Machine-learning estimates, not calculations

Formula, Case, Functional, Remark, -3/-5 ionization level above the VBM [eV]
polar orthorhombic HfO2, Li_Hf-V_O complex, ML-HSE06, shallow levels aren't counted, 5.81